Estimated by a model fitted to DFT

Within ML-predicted HSE06, Te occupying one C site with a single Au atom replacing C as its nearest neighbour in 4H-SiC is found to have a fixed-charge binding energy for Au_C(+1) + Te_C(+2) → Au_C–Te_C(+3) of -0.2 eV. Fe on the Ga site next to interstitial K in wurtzite GaN (space group P63mc) was studied in surrogate HSE06, where its neutral binding energy equals 1.25 eV. Zr at a site normally held by La as a nearest neighbour of one Na atom in place of a host La atom in A-type La2O3 was studied in ML-estimated HSE06, where its binding energy in the neutral charge state equals 3.99 eV. A single K interstitial in the first coordination shell of the V_O defect in α-quartz SiO2 was studied in ML-HSE06, where its complex binding energy for total charge +1 equals 0.15 eV. Within ML-HSE06, a complex of Ti replacing an In atom and an In atom at an interstitial site in zinc-blende InP (space group F-43m) is found to have a binding energy (positive if they attract) (Ti_In(0) + In_i(+1) → Ti_In–In_i(+1)) of 0.65 eV. The nearest-neighbour pair of the Ni_i defect and substitutional K on the Cd site in zinc-blende CdTe was studied in ML-estimated HSE06, where its binding energy (Fermi level at mid-gap) equals 0.26 eV. An extra, interstitial Co atom beside a vacancy on the O site in orthorhombic Si2N2O was studied in surrogate HSE06, where its association energy for v_O(0) + Co_i(+1) → v_O–Co_i(+1) equals 0.8 eV. A nitrogen atom occupying an oxygen site paired with a nitrogen atom at an interstitial site in monoclinic HfO2 (space group P21/c) was studied in ML-predicted HSE06, where its binding energy (positive if they attract) (N_O(-1) + N_i(-1) → N_O–N_i(-2)) equals -0.09 eV. The Ta_Al substitutional defect and the F_O substitutional defect on neighbouring sites in theta-Al2O3 was studied in surrogate HSE06, where its energy released by the reaction F_O(-1) + Ta_Al(-2) → F_O–Ta_Al(-3) equals 1.65 eV. The Se_As-Li_i pair in cubic GaAs was studied in estimated HSE06, where its binding energy of the neutral pair equals -0.12 eV. Within ML-estimated HSE06, Sr on Sn's site next to a vacancy of O in rutile SnO2 is found to have a binding energy (positive if they attract) (Sr_Sn(0) + v_O(+2) → Sr_Sn–v_O(+2)) of 1.25 eV. A F_Ge substitution beside C in place of one Ge atom in germanium was studied in ML-estimated HSE06, where its binding energy (positive if they attract) (C_Ge(0) + F_Ge(+1) → C_Ge–F_Ge(+1)) equals 0.91 eV. Within ML-estimated HSE06, Ge occupying one Zn site as a nearest neighbour of C on the Se sublattice in zinc-blende ZnSe is found to have a neutral complex dissociation energy of 3.57 eV. One Li atom in place of a host Al atom directly beside the O_i defect in wurtzite AlN was studied in surrogate HSE06, where its binding energy (Fermi level at mid-gap) equals 0.84 eV. Within ML-HSE06, the B_Ge-In_Si pair in zinc-blende SiGe (an ordered alloy) is found to have a binding energy when E_F lies at mid-gap of -0.15 eV. La on In's site next to Zn on O's site in crystalline InGaZnO4, with Ga and Zn ordered in rows was studied in ML-HSE06, where its binding energy of the pair in charge state -1 equals 0.26 eV. Within ML-estimated HSE06, substitutional Cl on the S sublattice next to Cl replacing a S atom in zinc-blende ZnS (space group F-43m) is found to have a binding energy for Cl_S(+1) + Cl_S(+1) → Cl_S–Cl_S(+2) of -0.31 eV. P on the Zr sublattice and Ga substituting for Hf side by side in HfZrO4 (space group Pc) (an ordered alloy) was studied in ML-HSE06, where its pair binding energy for a Fermi level at the conduction band's bottom equals -0.52 eV. Within estimated HSE06, a nearest-neighbor pair of a Li_i interstitial and N on the S site in 2H-WS2 is found to have a E_B (neutral) of 2.2 eV. Within ML-estimated HSE06, the first-neighbour pair formed by interstitial Be and the Mg_In substitutional defect in bixbyite In2O3 (space group Ia-3) is found to have a neutral binding energy of 3.14 eV. Zr at a Ti site next to interstitial K in rutile TiO2 (space group P42/mnm) was studied in ML-estimated HSE06, where its binding energy for Zr_Ti(0) + K_i(+1) → Zr_Ti–K_i(+1) equals -0.07 eV. Within ML-HSE06, an interstitial Cl atom paired with C at a site normally held by Ga at nearest-neighbour distance in monoclinic Ga2O3 is found to have an association energy for C_Ga(+1) + Cl_i(-1) → C_Ga–Cl_i(0) of 2.09 eV. The Al_Ti-Fe_Ti complex in tetragonal SrTiO3 was studied in surrogate HSE06, where its binding energy (positive if they attract) (Al_Ti(+1) + Fe_Ti(+1) → Al_Ti–Fe_Ti(+2)) equals 0.28 eV. Within surrogate HSE06, Ti on Y's site next to interstitial Mn in cubic Y2O3 (space group Ia-3) is found to have an energy gain upon Ti_Y(+1) + Mn_i(0) → Ti_Y–Mn_i(+1) of 0.77 eV.